All results below come from a machine-learned surrogate that estimates what the named method would give; none is a calculation or measurement. Some random noise has been added.

In the estimated HSE06 description of a complex of one vacancy and two Sb and two Sn on adjoining lattice sites in silicon, the vacancy-dopant cluster binding energy (amount by which the neutral cluster lies below all its isolated neutral parts) is 4.75 eV.
Property: defect-pair binding energy (all species neutral, positive for attraction); system: Pt substituting for Si as a nearest neighbour of the O interstitial in Si (Fd-3m); estimated HSE06 value: 0.4 eV.
With exchange and correlation described by estimated HSE06, the pair stabilization energy (energy saved by combining two neutral defects into a neutral complex) for a complex of the Au-on-Ge substitution and As substituting for Si at nearest-neighbour separation in SiGe, ordered as zinc blende (the real alloy is random) is 0.9 eV.
The short answer is that the estimated HSE06 pairing energy (isolated neutral defects minus neutral pair, positive if bound) for interstitial W adjacent to Li on the Ge sublattice in germanium is 2.1 eV.
[estimated HSE06] The interstitial detachment energy (cost of moving the added interstitial far from the cluster, all species neutral) for a single Li interstitial held at the dopant-decorated vacancy Bi3V in Ge is 0.7 eV.
Estimated HSE06 predicts the binding energy (neutral pair relative to its separate neutral parts, positive if bound) for Pd substituting for Si as a nearest neighbour of the Be-on-Si substitution in SiGe (F-43m) to be 0.5 eV.
With estimated HSE06, the interstitial trapping energy (energy before capture minus energy after, neutral charge states throughout) for an extra Li atom between lattice sites trapped by a complex of one vacancy and one S on adjoining lattice sites in Ge (Fd-3m) is 1.9 eV.
The table lists the estimated HSE06 pair binding energy (neutral charge states, negative if unbound) for the nearest-neighbour pair of Br substituting for Si and interstitial O in silicon as about 1.7 eV.
Estimated HSE06 total neutral-cluster binding energy for a vacancy whose nearest neighbours include three N in Si (Fd-3m): 7.5 eV.
Note that the estimated HSE06 association energy (energy released on pairing, with all species neutral) for the nearest-neighbour configuration of the O_Si substitutional defect and Ga substituting for Ge in SiGe is 1.3 eV.
Modelling interstitial Cl bound to a vacancy whose nearest neighbours include four As in Si (Fd-3m) with estimated HSE06, one finds that the neutral-interstitial binding energy is 1.4 eV.
The table lists the estimated HSE06 pair binding energy (energy of the isolated neutral defects minus that of the neutral pair) for an extra Hf atom between lattice sites directly beside the Co interstitial in SiGe, ordered as zinc blende (the real alloy is random) as 1.4 eV.
Estimated HSE06 neutral-state binding energy for the 1NN complex of one Zn atom in place of a host Si atom with an extra C atom between lattice sites in SiGe, ordered as zinc blende (the real alloy is random): 1.1 eV.
